Machine-learning estimates, not calculations

{"compound": "wurtzite AlN", "space_group": "P63mc", "system": "As on N's site next to interstitial N", "method": "surrogate HSE06", "pair binding energy for Fermi level at the valence band maximum (positive if bound) [eV]": 0.75}